Surrogate-model predictions

1. ScPtSb (110) on a lithium bromide (110) substrate: ML-r2SCAN+rVV10 work of separation per unit area 0.5 J/m^2
2. Cu6Sn5 (001) on a TbZn (100) substrate: ML-r2SCAN+rVV10 work of separation per unit area 2.8 J/m^2